CrIr2Al8 (Immm)
functional: ML-DFT (r2SCAN)
worst-axis resistivity scaling figure of merit ρ0 × λ: 125 ×10⁻¹⁶ Ω m²

Sc3VC4 (Immm)
functional: ML-DFT (r2SCAN)
worst-axis resistivity scaling figure of merit ρ0 × λ: 69 ×10⁻¹⁶ Ω m²

Fe2Ge (P-62m)
functional: ML-DFT (r2SCAN)
worst-axis resistivity scaling figure of merit ρ0 × λ: 25 ×10⁻¹⁶ Ω m²

Zr2Ag (P63/mmc)
functional: ML-DFT (r2SCAN)
worst-axis resistivity scaling figure of merit ρ0 × λ: 16 ×10⁻¹⁶ Ω m²

SrInGaGeN (P31m)
functional: ML-DFT (r2SCAN)
worst-axis resistivity scaling figure of merit ρ0 × λ: 94 ×10⁻¹⁶ Ω m²

La12ZnMg6 (R-3)
functional: ML-DFT (r2SCAN)
worst-axis resistivity scaling figure of merit ρ0 × λ: 37 ×10⁻¹⁶ Ω m²

MgZr2Ta2Ti2Tl (Imm2)
functional: ML-DFT (r2SCAN)
worst-axis resistivity scaling figure of merit ρ0 × λ: 27 ×10⁻¹⁶ Ω m²

LiZrCd3 (Pc)
functional: ML-DFT (r2SCAN)
worst-axis resistivity scaling figure of merit ρ0 × λ: 44 ×10⁻¹⁶ Ω m²

LaAg2Si2 (P21/m)
functional: ML-DFT (r2SCAN)
worst-axis resistivity scaling figure of merit ρ0 × λ: 29 ×10⁻¹⁶ Ω m²

BiCr2O6 (C2/c)
functional: ML-DFT (r2SCAN)
worst-axis resistivity scaling figure of merit ρ0 × λ: 342 ×10⁻¹⁶ Ω m²

La8Ru3Cs (Cm)
functional: ML-DFT (r2SCAN)
worst-axis resistivity scaling figure of merit ρ0 × λ: 60 ×10⁻¹⁶ Ω m²

Sr3Au2In3 (Cmcm)
functional: ML-DFT (r2SCAN)
worst-axis resistivity scaling figure of merit ρ0 × λ: 37 ×10⁻¹⁶ Ω m²

Au2SbP2 (C2/m)
functional: ML-DFT (r2SCAN)
worst-axis resistivity scaling figure of merit ρ0 × λ: 155 ×10⁻¹⁶ Ω m²

Co2BaGa2 (P63/mmc)
functional: ML-DFT (r2SCAN)
worst-axis resistivity scaling figure of merit ρ0 × λ: 108 ×10⁻¹⁶ Ω m²

Ti2Nb3Cr4Mo (Cmcm)
functional: ML-DFT (r2SCAN)
worst-axis resistivity scaling figure of merit ρ0 × λ: 18 ×10⁻¹⁶ Ω m²

Ag3PdFe5 (P-62m)
functional: ML-DFT (r2SCAN)
worst-axis resistivity scaling figure of merit ρ0 × λ: 15 ×10⁻¹⁶ Ω m²